Surrogate-model predictions for materials that may not exist (not calculations).

Q: What does ML-r2SCAN+rVV10 with HSE06 band edges give for an Al-on-Zn substitution (Al(Zn)) in trigonal ordered ZnTe0.5Se0.5 in P3m1 (optimal growth conditions for forming the defect) (remark: further charges may be stable)?
A: The energy of formation for net charge +1 with the electron chemical potential at the VBM is -0.70 eV.

Task: estimate the ML-r2SCAN+rVV10 with HSE06 band edges result for interstitial Ga in BaGa4Te7 in Pmn21 (in the growth that favours it most) (remark: further charges may be stable).
Answer: energy of formation for net charge +1 with the electron chemical potential at the VBM 0.52 eV

Task: estimate the ML-r2SCAN+rVV10 with HSE06 band edges result for a Ge-on-Sb substitution (Ge(Sb)) in orthorhombic Ba5 Sb4 in Cmce (optimal growth conditions for forming the defect) (remark: further charges may be stable).
Answer: energy of formation for net charge +1 with the electron chemical potential at the VBM 0.58 eV

Task: estimate the ML-r2SCAN with HSE06 band edges result for a F-on-S substitution (F(S)) in wurtz-stannite Ag2CdGeS4 (optimal growth conditions for forming the defect) (remark: further charges may be stable).
Answer: energy of formation for net charge +1 with the electron chemical potential at the VBM 0.06 eV

Task: estimate the ML-r2SCAN with HSE06 band edges result for an O-on-P substitution (O(P)) in orthorhombic Al2 Mg3 P4 in Cmm2 (optimal growth conditions for forming the defect) (remark: further charges may be stable).
Answer: energy of formation for net charge +1 with the electron chemical potential at the VBM 0.39 eV

Q: What does ML-r2SCAN+rVV10 with HSE06 band edges give for an I-on-Te substitution (I(Te)) in monoclinic Hg2 Mn1 Te3 in C2/m (optimal growth conditions for forming the defect) (remark: further charges may be stable)?
A: The energy of formation for net charge +1 with the electron chemical potential at the VBM is 0.03 eV.

Task: estimate the ML-r2SCAN with HSE06 band edges result for La on Hg's site in Cu2HgGeTeS3 in Cm (in the growth that favours it most) (remark: further charges may be stable).
Answer: energy of formation for net charge +1 with the electron chemical potential at the VBM 1.10 eV

Task: estimate the ML-r2SCAN+rVV10 with HSE06 band edges result for an Y-on-Se substitution (Y(Se)) in monoclinic Cd1 Mg2 Se3 in Cc (optimal growth conditions for forming the defect) (remark: further charges may be stable).
Answer: energy of formation for net charge +1 with the electron chemical potential at the VBM 2.21 eV

Q: What does ML-r2SCAN with HSE06 band edges give for a N-on-Se substitution (N(Se)) in monoclinic ordered AgGaSe1.5S0.5 in C2 (optimal growth conditions for forming the defect) (remark: further charges may be stable)?
A: The energy of formation for net charge +1 with the electron chemical potential at the VBM is 3.83 eV.

Task: estimate the ML-r2SCAN with HSE06 band edges result for C on O's site in HfO2 in P21/c (in the growth that favours it most) (remark: further charges may be stable).
Answer: energy of formation for net charge +1 with the electron chemical potential at the VBM 1.69 eV

Task: estimate the ML-r2SCAN with HSE06 band edges result for Cl on O's site in CaNiO2 in Cmcm (in the growth that favours it most) (remark: further charges may be stable).
Answer: energy of formation for net charge +1 with the electron chemical potential at the VBM 1.24 eV

Task: estimate the ML-r2SCAN with HSE06 band edges result for a Sb-on-Ge substitution (Sb(Ge)) in orthorhombic Ba1 Ge1 O2 in Pnma (optimal growth conditions for forming the defect) (remark: further charges may be stable).
Answer: energy of formation for net charge +1 with the electron chemical potential at the VBM -0.64 eV

Task: estimate the ML-r2SCAN with HSE06 band edges result for a vanadium-on-Zr substitution in orthorhombic Cu1 Na1 S3 Zr1 in Cmcm (optimal growth conditions for forming the defect) (remark: further charges may be stable).
Answer: energy of formation for net charge +1 with the electron chemical potential at the VBM 0.58 eV

Q: What does ML-r2SCAN with HSE06 band edges give for a Nb-on-Zr substitution (Nb(Zr)) in triclinic ordered Ti0.25Zr0.75O2 in P1 (optimal growth conditions for forming the defect) (remark: further charges may be stable)?
A: The energy of formation for net charge +1 with the electron chemical potential at the VBM is -2.79 eV.

Task: estimate the ML-r2SCAN+rVV10 with HSE06 band edges result for a Ni-on-Zn substitution (Ni(Zn)) in monoclinic Se1 Te2 Zn3 in Cc (optimal growth conditions for forming the defect) (remark: further charges may be stable).
Answer: energy of formation for net charge +1 with the electron chemical potential at the VBM 0.69 eV

Q: What does ML-r2SCAN with HSE06 band edges give for Fe on Al's site in PrAlO3 in Pnma (in the growth that favours it most) (remark: further charges may be stable)?
A: The energy of formation for net charge +1 with the electron chemical potential at the VBM is -1.10 eV.